Estimates for ideal, clean interfaces

P6422 TaSi2(10-10) on R-3m Ba3Nb2O8(01-12) / estimated r2SCAN+rVV10 (remark: this method failed a lab check: work of separation) / work of separation W_sep: 1.3 J m-2
MgB2(0001) (P6/mmm) covered by LaTe(100) (Fm-3m) / estimated r2SCAN+rVV10 / work of separation W_sep: 2.7 J m-2
CuTe(001) (Pmmn) covered by ScB2(10-11) (P6/mmm) / estimated r2SCAN+rVV10 / work of separation W_sep: 0.9 J m-2
Pn-3m Cu2O(110) on Cmce Ba2PdF6(100) / estimated r2SCAN+rVV10 / work of separation W_sep: 1 J m-2
I4/mmm Na3PaF8(110) on Fd-3m Si(110) / estimated r2SCAN+rVV10 / work of separation W_sep: 0.8 J m-2
Ca3SnO(110) (Pm-3m) covered by ZrTe(11-20) (P-6m2) / estimated r2SCAN+rVV10 (remark: this method failed a lab check: work of separation) / work of separation W_sep: 1.4 J m-2
KPrO2(0001) (R-3m) covered by PdHg(101) (P4/mmm) / estimated r2SCAN+rVV10 (remark: this method failed a lab check: work of separation) / work of separation W_sep: 0.5 J m-2
Imma BaPbO3(001) on Cmce LaOS(201) / estimated r2SCAN+rVV10 / work of separation W_sep: 1.4 J m-2